Machine-learning estimates for known or invented materials:

## amorphous SiO2/HfO2 gate stack with 50% B–50% Ta oxide dipole layer
ML-DFT-r2SCAN results
remark: a learned potential made the glass; this method failed a lab check; the HfO2 is largely crystalline
threshold voltage shift: -0.218 V

## amorphous SiO2/HfO2 gate stack with 50% Ac–50% Lu oxide dipole layer
ML-DFT-r2SCAN results
remark: a learned potential made the glass; this method failed a lab check; the HfO2 is largely crystalline
threshold voltage shift: -0.428 V